Surrogate-model predictions

cubic LaMg(110) on an orthorhombic AgCuS(110) substrate by surrogate r²SCAN+rVV10 (remark: this method failed a lab check: work of separation) → work of separation 2.18 J m⁻²
Fm-3m Rh2P(100) on Fm-3m ZrO2(110) by surrogate r²SCAN+rVV10 (remark: this method failed a lab check: work of separation) → work of separation 1.88 J m⁻²